Estimated by a model fitted to DFT

ML-predicted r2SCAN meta-GGA gives interstitial vanadium diffusion in monoclinic ZrO2 (space group No. 14) (monoclinic, +2 charge state) a migration barrier of 2.62 eV.
ML-predicted r2SCAN meta-GGA gives diffusion of Nb-site Mg via Nb vacancies in cubic Nb (space group No. 229) (bcc) a migration barrier of 0.92 eV.
ML-estimated HSE06 hybrid DFT predicts that Ca_{i} diffusion in cubic AlAs (space group No. 216) (zinc-blende, +2 charge state) has a migration barrier of 1.5 eV.
ML-r2SCAN meta-GGA gives H_{i} diffusion in cubic Pt (space group No. 225) (fcc) a migration barrier of 0.61 eV.
surrogate r2SCAN meta-GGA gives Au_{i} diffusion in tetragonal TiO2 (space group No. 141) (anatase, -1 charge state) a migration barrier of 1.05 eV.
estimated HSE06 hybrid DFT gives diffusion of Te-site C via Te vacancies in cubic CdTe (space group No. 216) (zinc-blende, neutral) a migration barrier of 1.6 eV.
ML-estimated r2SCAN meta-GGA gives W_{i} diffusion in hexagonal BeO (space group No. 186) (wurtzite, +2 charge state) a migration barrier of 2.09 eV.
estimated r2SCAN meta-GGA predicts that Co_{i} diffusion in cubic SiC (space group No. 216) (3C, +1 charge state) has a migration barrier of 2.74 eV.
ML-predicted r2SCAN meta-GGA predicts that Ru_{i} diffusion in cubic ZnSe (space group No. 216) (zinc-blende, +2 charge state) has a migration barrier of 1 eV.
ML-r2SCAN meta-GGA gives H_{i} diffusion in cubic BAs (space group No. 216) (zinc-blende, -1 charge state) a migration barrier of 0.97 eV.
surrogate r2SCAN meta-GGA gives Mo_{i} diffusion in cubic InP (space group No. 216) (zinc-blende, +4 charge state) a migration barrier of 1.93 eV.
estimated r2SCAN meta-GGA gives Se migration by the interstitial mechanism in Y3Al5O12 (space group Ia-3d) (garnet, charge -2) a migration barrier of 1.18 eV.
ML-HSE06 hybrid DFT gives Pt_{i} diffusion in hexagonal BN (space group No. 194) (hexagonal, +1 charge state) a migration barrier of 0.38 eV.
ML-predicted HSE06 hybrid DFT gives diffusion of Mg-site Ge via Mg vacancies in cubic MgO (space group No. 225) (rock-salt, -2 charge state) a migration barrier of 2.16 eV.
surrogate r2SCAN meta-GGA gives Ru migration by the interstitial mechanism in Ge (space group Fd-3m) (diamond-cubic, charge +1) a migration barrier of 0.65 eV.
surrogate HSE06 hybrid DFT predicts that Ta_{i} diffusion in hexagonal MoS2 (space group No. 194) (bulk 2H, +3 charge state) has a migration barrier of 1.57 eV.
surrogate HSE06 hybrid DFT gives Br migration by the interstitial mechanism in ZnS (space group F-43m) (zinc-blende, charge +3) a migration barrier of 1.22 eV.
ML-r2SCAN meta-GGA gives Mn_{i} diffusion in hexagonal AlN (space group No. 186) (wurtzite, +1 charge state) a migration barrier of 2.64 eV.
estimated r2SCAN meta-GGA gives Fe_{i} diffusion in hexagonal GaN (space group No. 186) (wurtzite, neutral) a migration barrier of 0.91 eV.
estimated HSE06 hybrid DFT predicts that C_{i} diffusion in trigonal SiO2 (space group No. 154) (α-quartz, -2 charge state) has a migration barrier of 2.08 eV.
ML-predicted r2SCAN meta-GGA gives Sb_{i} diffusion in trigonal GeO2 (space group No. 152) (α-quartz, +1 charge state) a migration barrier of 0.82 eV.
surrogate r2SCAN meta-GGA predicts that Pd_{i} diffusion in cubic GaSb (space group No. 216) (zinc-blende, neutral) has a migration barrier of 0.3 eV.
estimated r2SCAN meta-GGA predicts that Al_{i} diffusion in cubic ZnTe (space group No. 216) (zinc-blende, +1 charge state) has a migration barrier of 1.01 eV.
surrogate HSE06 hybrid DFT gives diffusion of Si-site C via Si vacancies in cubic Si (space group No. 227) (diamond-cubic, -2 charge state) a migration barrier of 2.66 eV.
estimated r2SCAN meta-GGA predicts that N_{i} diffusion in cubic CaF2 (space group No. 225) (fluorite-type, -3 charge state) has a migration barrier of 1.33 eV.
ML-r2SCAN meta-GGA gives As_{i} diffusion in cubic C (space group No. 227) (diamond-cubic, +1 charge state) a migration barrier of 4.29 eV.
estimated r2SCAN meta-GGA predicts that N_{i} diffusion in rhombohedral Al2O3 (space group No. 167) (corundum, +1 charge state) has a migration barrier of 2.71 eV.
ML-estimated HSE06 hybrid DFT gives W_{i} diffusion in cubic In2O3 (space group No. 206) (bixbyite, +4 charge state) a migration barrier of 1.68 eV.
ML-estimated HSE06 hybrid DFT gives diffusion of O-site N via O vacancies in orthorhombic HfO2 (space group No. 29) (polar orthorhombic, -1 charge state) a migration barrier of 2.91 eV.
ML-r2SCAN meta-GGA predicts that He_{i} diffusion in monoclinic Ga2O3 (space group No. 12) (β-phase, neutral) has a migration barrier of 0.45 eV.
ML-estimated r2SCAN meta-GGA gives Hf_{i} diffusion in orthorhombic YF3 (space group No. 62) (orthorhombic, +2 charge state) a migration barrier of 1.69 eV.
ML-estimated r2SCAN meta-GGA gives Hf_{i} diffusion in cubic Y2O3 (space group No. 206) (bixbyite, +2 charge state) a migration barrier of 2.06 eV.